Rough figures, taken from calculations and perturbed at random

According to approximate r2SCAN, the interstitial Cl atom carrying total charge +1 in GeO2 [P42/mnm] (rutile) has a migration barrier (along [0 0 1]) of 0.78 eV.

According to approximate HSE06, B on Si's site next to B on Si's site in 3C-SiC [F-43m] has an energy gain upon B_Si(-1) + B_Si(-1) → B_Si–B_Si(-2) of -0.46 eV.